However they are worded, all statements below give machine-learned estimates of the named method's results, not calculations or measurements. Some random noise has been added.

Within estimated r2SCAN, the energy of segregation (dopant at the optimal interface site minus dopant in the semiconductor) for one Be atom in place of a host Si atom at the junction of Ca (fcc) and Si(110) (remark: an idealized interface) comes to -1.38 eV.
Question: For a defect pair in GaSb with one Au atom in an interstitial position next to the Zr_i defect, what is the binding energy (drop in energy from two distant neutral defects to one neutral pair) in estimated HSE06? Answer: 0.8 eV.
Within the estimated r2SCAN approximation, the segregation energy (energy change on moving the dopant from inside the semiconductor to its most stable interface site) for the In-on-Si substitution at an interface site in the Rh2Si/Si(111) stack (remark: an idealized interface) takes the value -1.17 eV.
Modelling an interstitial Ni atom at the junction of Au and Si(110) (remark: an idealized interface) with estimated r2SCAN, one finds that the best-site segregation energy is about -1.1 eV.
Going by estimated r2SCAN, the best-site segregation energy for the YNi (relaxed from COD 2106095)/Ge(110) heterointerface hosting the Se-on-Ge substitution (remark: an idealized interface) should be -3.1 eV.
The estimated r2SCAN data give the segregation energy (dopant energy at the best interface site minus that inside the semiconductor) for the TaS2/Si(001) heterointerface hosting an extra Ti atom between lattice sites (remark: an idealized interface) as -3.7 eV.
The predicted relaxed separation work for Ag(001) on CuAl2-type Ta2B(101) with Cl at 1.12 monolayer coverage trapped beneath the film (remark: not checked against measurements), using estimated r2SCAN, is about 0.9 J/m2.
The estimated r2SCAN relaxed work of separation (cost per unit area of detaching the film, with the impurity on the more favourable face) for the Bi(0001)/W-ended tungsten carbide-type WC(0001) boundary decorated with 0.86 ML of C (remark: not checked against measurements) is 1.3 J/m2.
For a system consisting of Re(0001) deposited over C at 0.43 monolayer coverage on tetragonal zirconia-type HfO2(101) (remark: not checked against measurements), the estimated r2SCAN work of separation (relaxed, with the impurity staying on whichever surface gives the lower energy) is 0.7 J/m2.
Going by estimated r2SCAN, the dopant segregation energy (positive if the dopant prefers the semiconductor interior to every interface site) for one Mo atom in an interstitial position at the Si(001) face beneath a layer of La5Si3 (remark: an idealized interface) should be about -1.94 eV.
With exchange and correlation described by estimated r2SCAN, the relaxed work of separation (cost per unit area of detaching the film, with the impurity on the more favourable face) for the Pt(001)-on-lithium niobate-type LiTaO3(10-10) interface carrying 0.94 ML of Mg (remark: not checked against measurements) is 0.9 J/m².
Estimated r2SCAN puts the interfacial dopant segregation energy for the Pd_i defect at the Si(111) face beneath a layer of Er (hcp) (remark: an idealized interface) at -2.1 eV.
Result for Ca5Ge3 on Si(001) with S at a site normally held by Si at the interface (remark: an idealized interface), estimated r2SCAN level, best-site segregation energy: -3.29 eV.
The estimated HSE06 data give the defect-defect binding energy for the first-neighbour pair formed by Ni on the B sublattice and the N vacancy in BN (F-43m) (remark: all defects neutral) as 4.14 eV.
With exchange and correlation described by estimated HSE06, the defect-defect binding energy for S occupying one Ge site as a nearest neighbour of substitutional Hf on the Si site in SiGe, ordered as zinc blende (the real alloy is random) (remark: all defects neutral) is 1.53 eV.
The defect binding energy (pair and separate parts all uncharged, positive means bound) obtained with estimated HSE06 for a complex of an interstitial Li atom and Pd substituting for Si at nearest-neighbour separation in silicon is 1.31 eV.
